Output of a DFT surrogate for materials that may not exist (not simulated directly):

Within ML-r2SCAN shifted to the HSE06 gap, RbZn11As17 (P43212) is found to have a c-axis refractive index at 589 nm of 4.16.

trigonal La2H2I3F (P3m1) was studied in ML-r2SCAN + SOC, where its spin-orbit-induced spin splitting in the valence band equals 7.20 meV.

orthorhombic Ca4PdAl3 (Pmm2) was studied in ML-r2SCAN meta-GGA, where its absorption cross section per particle volume (C_abs/V) for a small sphere immersed in water, 400 to 700 nm equals 33.6 μm²/μm³.

Within ML-r2SCAN meta-GGA, Ni2Au3Zn4Sn (P-4m2) is found to have an elastic stiffness constant C66 of 34.9 GPa.

Within ML-r2SCAN meta-GGA, hexagonal Ag2VO2 (P6_3/mmc) is found to have a Fermi-level density of states of 0.270 per eV per atom.

Within ML-r2SCAN+rVV10, orthorhombic VB(010) covered by bcc Li(100) is found to have a ΔΦ (film relative to the substrate) of -1.06 eV.

Within ML-r2SCAN meta-GGA, RuCu (R-3m) is found to have a plasmonic quality factor −ε_1/ε_2 at 633 nm of 0.39.

MoN-terminated δ-MoN-type MoN(11−20) with an Au(001) overlayer was studied in ML-r2SCAN+rVV10 (remark: this method failed a lab check), where its Young contact angle θ_Y equals 35 deg.

Within ML-HSE06 + SOC, the Ge0.09375Si0.90625/Ge0.71875Si0.28125 heterojunction on Si0.75Ge0.25(001) is found to have a predicted band gap E_g of the second layer of 0.75 eV.

orthorhombic La3YSb2 (Ibam) was studied in ML-r2SCAN+rVV10, where its N(E_F) equals 0.708 per eV per atom.

trigonal MnFe39Si32 (P312) was studied in ML-r2SCAN meta-GGA, where its V/N equals 11.0 Å³/atom.

LaNd3S6 (P21/m) (at 300 K) was studied in ML-r2SCAN meta-GGA, where its 4ph percentage of the scattering rate of heat-carrying modes equals 4.02.

tetragonal Y5Ni2Se (I4/mcm) was studied in ML-r2SCAN meta-GGA, where its absorption cross section per particle volume (C_abs/V) for a small sphere immersed in water, 400 to 700 nm equals 21.3 μm²/μm³.

Within ML-r2SCAN meta-GGA, LaCu5 (P6/mmm) is found to have a phonon contribution to the Helmholtz free energy (T = 50 K) of 24.7 meV/atom.

Within ML-r2SCAN+rVV10, calcium hexaboride-type YB6(111) with a Ru(0001) overlayer (remark: this method failed a lab check) is found to have a Young contact angle θ_Y of 89 deg.

Within ML-r2SCAN meta-GGA, monoclinic Ca2Ni2Si (C2/c) is found to have a Poisson's ratio of 0.290.

P on Al's site in Zn3Al2Ge3P8 (P-4) was studied in ML-HSE06 hybrid DFT (remark: further charges may be stable), where its (0/−) defect level below the bottom of the conduction band equals 0.08 eV.

Within ML-r2SCAN+rVV10, trigonal CsAu3As2 (P-3m1) (calculated at 300 K) is found to have a 4ph percentage of the scattering rate of heat-carrying modes of 22.9.

Within ML-HSE06 hybrid DFT, monoclinic LiCrBr4 (P2/c) is found to have a predicted SOC-corrected minimum direct gap of 2.79 eV.

monoclinic C4H12N2O13Si6 (C2/c) was studied in ML-r2SCAN+rVV10 shifted to the HSE06 gap, where its ideal PCE at 0.5 μm absorber thickness (direct transitions only) equals 0.0 %.

Within ML-r2SCAN meta-GGA, K3GeTaTi3O12 (Cc) is found to have an E_coh of 5.96 eV atom⁻¹.

the trigonal Ba2MgIrO6 (01-15) surface (P-3m1) was studied in ML-r2SCAN meta-GGA, where its predicted surface band gap equals 0.24 eV.

Within ML-r2SCAN+rVV10, triclinic C10H20CdN10Se10 (P-1) is found to have a spacing of the two lowest CBs of 0.09 eV.

Within ML-r2SCAN+U, triclinic MgV2O4 (P-1) is found to have a maximum integrated spin magnetization within an atomic sphere of 1.49 Bohr magnetons.